Predictions of a model fitted to DFT.

We ran ML-DFT (r2SCAN) on BiSbN in Pmn2$_1$ and found that its density of states at the Fermi level with spin-orbit coupling is 0.21 per eV per atom.